Within ML-r2SCAN+U, Bi2V4O13 (C2/m) is found to have a static permittivity of 37.

MnSbO2F (P21/m) was studied in ML-r2SCAN+rVV10, where its mean electron mass equals 0.9 electron masses.

Within ML-r2SCAN, ZrCrN (No. 129) is found to have an energy of formation of -1.2 eV per atom.

the junction between GaSb$_{0.4375}$As$_{0.5625}$ and In$_{0.625}$Al$_{0.25}$Ga$_{0.125}$As, pseudomorphic on GaAs(110) was studied in ML-HSE06 + SOC (remark: this method failed a lab check), where its hole barrier from the first layer into the second equals 0.5 eV.